# Approximate values from a learned model for possibly hypothetical materials (not first-principles results)

Q: What does ML-r²SCAN give for silicon dicarbodiimide (P-4n2, tetragonal)?
A: The effective mass of a hole (m*_h) is 4.2 m_0.

Task: estimate the ML-TASK result for SnNiCaN2 (R3m, rhombohedral).
Answer: predicted E_gap 0.64 eV

Q: What does ML-r²SCAN give for the (010) face of ferrous sulfate (P-1, triclinic)?
A: The surface energy per unit area is 0.44 J m⁻².

Q: What does ML-r2SCAN+rVV10 give for BiLaRb2Se4 (P2/m, monoclinic)?
A: The predicted E_gap is 2.09 eV.

Task: estimate the ML-HSE result for Ti2RaCaO6 (Pc, monoclinic).
Answer: predicted E_gap 3.73 eV

Task: estimate the ML-r²SCAN result for Au2Hf2YSi2 (R-3m, rhombohedral).
Answer: G-modulus 53 GPa

Task: estimate the ML-DD-RSH-CAM result for an O self-interstitial in Ba3Sb2O18As4 (P-6, hexagonal) (remark: further charges may be stable).
Answer: charge-state transition level (1+/0) referenced to the VBM 3.17 eV

Task: estimate the ML-r²SCAN result for RuSnSe (Immm, orthorhombic) (remark: without LO-TO splitting).
Answer: highest-frequency Γ mode without LO–TO splitting 264 1/cm

Task: estimate the ML-r2SCAN+rVV10 result for Ce3Ca2Li2Sr3N8 (C2/c, monoclinic).
Answer: effective mass of a hole (m*_h) 2.20 m_0

Task: estimate the ML-r2SCAN+rVV10 result for YSb (Pm-3m).
Answer: bulk modulus B 71 GPa

Task: estimate the ML-HSE06 with spin–orbit coupling result for In0.125Ga0.875As/Ge0.875Sn0.125 on GaAs(001) (remark: this method failed a lab check).
Answer: valence band step from Ge0.875Sn0.125 to In0.125Ga0.875As -0.77 eV

Task: estimate the ML-HSE result for IrAgKF6 (C2, monoclinic).
Answer: predicted E_gap 1.92 eV